# Estimates from a network trained on simulations for real and hypothetical materials (not simulated directly)

[ML-hybrid DFT (HSE06)] Sr2CuSn2F14 (C2/c): estimated energy band gap = 5.12 eV
[ML-r2SCAN with HSE06 band edges] ScInTeO6 (P312), Te-site vacancy (V(Te)) (remark: further charges may be stable): trap level Et − Ev (0/1-) = 2.30 eV
[ML-r2SCAN with HSE06 band edges] ordered Mg0.75Zn0.25O (P4/mmm), substitutional F impurity at the O site (F(O)) (remark: further charges may be stable): trap level Et − Ev (1+/0) = 4.45 eV
[ML-r2SCAN+rVV10] amorphous Hf69Ni16Y15 oxide (remark: a learned potential made the glass): formation energy relative to the pure elements = -3.56 eV atom⁻¹
[ML-r2SCAN+rVV10] Pnma LaYO3(100) on P-3m1 Ag2BaS2(0001) (remark: this method failed a lab check): work of separation (WoS) = 0.83 J/m^2
[ML-r2SCAN+rVV10] trigonal SiO2(10-10)/Th(100) interface (remark: this method failed a lab check): work of separation (WoS) = 3.32 J/m^2
[ML-r2SCAN on a learned potential's paths] Ba3Li2Ti2F16 (Pm-3m), F vacancy hopping, ion charge: -1, path: the easiest: migration energy barrier = 0.28 eV
[ML-r2SCAN+rVV10] LiMg4In7Pt (210) surface (P4/mmm): surface formation energy = 0.78 J/m^2